Estimates for ideal, clean interfaces

estimated r2SCAN+rVV10 gives a film of Ag₂BaSnSe₄(001) [I222] on CdSe(112̄0) [P6₃mc] a work of interfacial separation of 0.63 J/m^2. estimated r2SCAN+rVV10 gives Pm-3m PrHg(111) on Fm-3m Ca(100) a work of interfacial separation of 1.36 J/m^2. estimated r2SCAN+rVV10 gives a film of TiB(101) [Pnma] on La(0001) [P6₃/mmc] a work of interfacial separation of 2.86 J/m^2. estimated r2SCAN+rVV10 predicts that Fd-3m YRh2(110) on Pmmn Cu3Al(100) has a work of interfacial separation of 3.2 J/m^2. estimated r2SCAN+rVV10 gives a film of Ba₂Nb₅O₉(001) [P4/mmm] on PtS₂(0001) [P3̄m1] (remark: this method failed a lab check: work of separation) a work of interfacial separation of 1.3 J/m^2. estimated r2SCAN+rVV10 predicts that a film of VIr₃(100) [Pm3̄m] on Cu₂ZnGeTe₄(001) [I4̄] (remark: this method failed a lab check: work of separation) has a work of interfacial separation of 3.48 J/m^2. estimated r2SCAN+rVV10 predicts that a film of YZn(100) [Pm3̄m] on PdGa(100) [P2₁3] has a work of interfacial separation of 3.12 J/m^2. estimated r2SCAN+rVV10 predicts that Pnma Ir2Si(001) on R-3m CaCN2(11-20) (remark: this method failed a lab check: work of separation) has a work of interfacial separation of 1.06 J/m^2. estimated r2SCAN+rVV10 gives the MoSi-ended Mo₃Si(001) (A15 type)–Pd(001) interface (remark: this method has passed no lab check, and failed one on pairs that react) a work of separation (WoS) of 4.39 J/m^2. estimated r2SCAN+rVV10 gives P63/mcm Sc5Ge3(0001) on R-3m KPrTe2(0001) (remark: this method failed a lab check: work of separation) a work of interfacial separation of 0.66 J/m^2. estimated r2SCAN+rVV10 predicts that I4/mmm Pt2Si(101) on Fm-3m Cu(100) has a work of interfacial separation of 2.98 J/m^2. estimated r2SCAN+rVV10 predicts that a film of AlO₂H(100) [Pnma] on La₂SiO₅(010) [P2₁/c] has a work of interfacial separation of 0.72 J/m^2. estimated r2SCAN+rVV10 predicts that a film of HoRh(110) [Pm3̄m] on MgCN₂(011̄2) [R3̄m] (remark: this method failed a lab check: work of separation) has a work of interfacial separation of 0.89 J/m^2. estimated r2SCAN+rVV10 gives a film of Ni₃Sn₄(100) [C2/m] on MoP(101̄1) [P6̄m2] a work of interfacial separation of 3.03 J/m^2. estimated r2SCAN+rVV10 gives a film of LaZn(110) [Pm3̄m] on ZnTe(110) [F4̄3m] (remark: this method failed a lab check: work of separation) a work of interfacial separation of 1.34 J/m^2. estimated r2SCAN+rVV10 predicts that the LaGaO₃(120) (orthorhombic perovskite type)–Rh(111) interface (remark: this method failed a lab check: a work of adhesion's change between two substrates) has a work of separation (WoS) of 1.74 J/m^2.